Surrogate-model predictions for real and hypothetical materials:

formula  symmetry  theory  result
In0.3125Al0.3125Ga0.375P/ZnSe on ZnSe(001)  -  ML-HSE06 + SOC  estimated second layer's gap 2.33 eV
La4Fe2O  I4/mmm  ML-r²SCAN  density 6.46 g/cm³
tetragonal LiNpAsO  P4/nmm, tetragonal  ML-r²SCAN  cohesive energy 5.01 eV/atom
monoclinic RbNa₂Li₃Pb₃N₆  P2₁/c, monoclinic  ML-HSE06  estimated band gap with spin-orbit coupling 1.28 eV